| Crystal | Symmetry | Case | Method | Remark | Result |
|---|---|---|---|---|---|
| ordered AgGa0.5Al0.5Te2 | #82 | substitutional Zr impurity at the Ga site | ML-HSE | further charges may be stable | (-1/0) thermodynamic transition level above the valence band edge 1.6 eV |
| Cs2WBr4Cl2 | #12 | - | ML-r²SCAN+U+rVV10 | - | predicted E_gap 1.6 eV |